ZrPd4In (Cmmm) by ML-r²SCAN → bulk modulus 163 GPa
Bi2Si2O7 (#12), O interstitial (O_i) by ML-r2SCAN with HSE06 band edges (remark: further charges may be stable) → transition level above valence band (+1/0) 0.25 eV
HfTiO4 (hafnium titanium oxide) (#18), Cl in an interstitial position (Cl_i) by an ML model of the study of a defect (r2SCAN, against HSE06's band edges) (remark: further charges may be stable) → defect's formation energy in mid-gap, under the growth that favours it 5.52 eV
Ni3Zn on amorphous Al2O3 by ML-r²SCAN (remark: a learned potential made the glass; this method failed a lab check) → effective work function 4.21 eV